Surrogate-model predictions

| Formula | Functional | Remark | Work of separation [J/m²] |
|---|---|---|---|
| cubic Al(111) deposited on rhombohedral RbTmO2(0001) | surrogate r²SCAN+rVV10 | this method failed a lab check: work of separation | 0.3 |
| tetragonal NbAs(001) deposited on orthorhombic LiC(011) | surrogate r²SCAN+rVV10 | this method failed a lab check: work of separation | 2.1 |
| rhombohedral As(0001) deposited on monoclinic Pt3Si(11-1) | surrogate r²SCAN+rVV10 | - | 1.5 |
| P63/mmc Ti2GaC(0001) on P4/mmm TaRu(110) | surrogate r²SCAN+rVV10 | - | 5.2 |
| rhombohedral Ca2AsI(10-11) deposited on monoclinic GdTaO4(010) | surrogate r²SCAN+rVV10 | - | 0.5 |
| hexagonal ThNi2(10-10) deposited on triclinic CaGe2O5(10-1) | surrogate r²SCAN+rVV10 | this method failed a lab check: work of separation | 2.6 |
| F-43m GaN(100) on R-3c FeBO3(10-14) | surrogate r²SCAN+rVV10 | - | 2.7 |
| Pnma SrNbO3(100) on F-43m SiGe(110) | surrogate r²SCAN+rVV10 | this method failed a lab check: work of separation | 1.9 |
| P6/mmm TiB2(0001) on P21/c La2Si2O7(001) | surrogate r²SCAN+rVV10 | this method failed a lab check: work of separation | 1.8 |
| orthorhombic Mo2C(010) deposited on orthorhombic YFeO3(110) | surrogate r²SCAN+rVV10 | this method failed a lab check: work of separation | 2.6 |
| cubic Ir(100) deposited on tetragonal ZrO2(001) | surrogate r²SCAN+rVV10 | this method failed a lab check: work of separation | 1.8 |
| tetragonal CoGa3(001) deposited on cubic Cu(100) | surrogate r²SCAN+rVV10 | - | 2.7 |
| I4/mmm MoSi2(110) on I4/mcm W2B(001) | surrogate r²SCAN+rVV10 | - | 5.2 |
| orthorhombic CrB4(001) deposited on cubic BAs(110) | surrogate r²SCAN+rVV10 | this method failed a lab check: work of separation | 3 |
| cubic TaN(100) deposited on cubic KH(100) | surrogate r²SCAN+rVV10 | this method failed a lab check: work of separation | 0.7 |
| tetragonal Hf3Si2(100) deposited on hexagonal Na3Sb(10-10) | surrogate r²SCAN+rVV10 | this method failed a lab check: work of separation | 1.2 |